compound & space group & system & functional & remark & result \\
\hline
Ba3Ir(CN)3 & P63/m & Ge on N's site, in the growth that favours it most & ML-r2SCAN with HSE06 band edges & further charges may be stable & midgap formation energy 2.3 eV \\
AcNbO4 & Cmc21, No. 36 & oxygen vacancy defect (Vac_O), in the growth that favours it most & ML-r2SCAN with HSE06 band edges & further charges may be stable & midgap formation energy -1.7 eV \\
RbAlSi & P63/mmc & interstitial Ni & an ML model of the study of a defect (r2SCAN, against HSE06's band edges) & further charges may be stable & defect formation energy E_f (EF at midgap, most favorable chemical potentials) 1.8 eV \\
NaSr2Li2Np3PtO15 & P1, No. 1 & fluorine atom occupying an oxygen lattice site (F_O), in the growth that favours it most & ML-r2SCAN with HSE06 band edges & further charges may be stable & midgap formation energy 0.5 eV \\
low-temperature Li3AsO4 & - & carbon atom occupying an oxygen lattice site (C_O) & an ML model of the study of a defect (r2SCAN+rVV10, against HSE06's band edges) & further charges may be stable & defect formation energy E_f (EF at midgap, most favorable chemical potentials) 5.5 eV \\
MgAl2O4 & R-3m & Mg on Al's site, in the growth that favours it most & ML-r2SCAN+rVV10 with HSE06 band edges & further charges may be stable & midgap formation energy -0.2 eV \\
Be5Cd4Te6Se3 & Cm, No. 8 & tellurium antisite on the selenium site (Te_Se), in the growth that favours it most & ML-r2SCAN+rVV10 with HSE06 band edges & further charges may be stable & midgap formation energy -0.1 eV \\
Cu2SiTe3 & Cc, No. 9 & tellurium vacancy defect (Vac_Te), in the growth that favours it most & ML-r2SCAN+rVV10 with HSE06 band edges & further charges may be stable & midgap formation energy 1.9 eV \\